Estimated by a model fitted to DFT

Task: estimate the surrogate HSE06 result for Li on In's site next to W on In's site in bixbyite In2O3.
Answer: binding energy (positive if they attract) (Fermi level at the conduction band's bottom) 2.56 eV

Q: What does estimated HSE06 give for the Al_Si-K_i pair in 3C-SiC?
A: The energy released by the reaction Al_Si(-1) + K_i(+1) → Al_Si–K_i(0) is 0.68 eV.

Task: estimate the surrogate HSE06 result for interstitial H next to interstitial Na in zinc-blende SiGe (an ordered alloy).
Answer: binding energy (positive if they attract) (H_i(+1) + Na_i(+1) → H_i–Na_i(+2)) -0.2 eV

Q: What does ML-HSE06 give for the Li-on-Al substitution as a nearest neighbour of a single Na interstitial in wurtzite AlN?
A: The energy released by the reaction Li_Al(0) + Na_i(+1) → Li_Al–Na_i(+1) is 0.8 eV.

Q: What does surrogate HSE06 give for the first-neighbour pair formed by one Cd atom in place of a host Y atom and Ge on the Y sublattice in bixbyite Y2O3?
A: The complex binding energy for total charge +2 is 0.57 eV.

Q: What does ML-estimated HSE06 give for an interstitial H atom with P at a site normally held by Hf as its nearest neighbour in monoclinic HfO2?
A: The charge-conserving binding energy for P_Hf(-1) + H_i(-1) → P_Hf–H_i(-2) is 0.99 eV.

Task: estimate the ML-estimated HSE06 result for W substituting for Hf immediately neighbouring the Al-on-Zr substitution in Hf0.5Zr0.5O2 in hafnia's polar orthorhombic form, with Hf and Zr in alternate (001) planes.
Answer: binding energy at E_F = mid-gap 0.68 eV

Q: What does ML-predicted HSE06 give for one Cd atom in place of a host Ga atom as a nearest neighbour of La occupying one Ga site in wurtzite GaN?
A: The binding energy (positive if they attract) (Cd_Ga(0) + La_Ga(+1) → Cd_Ga–La_Ga(+1)) is 0.25 eV.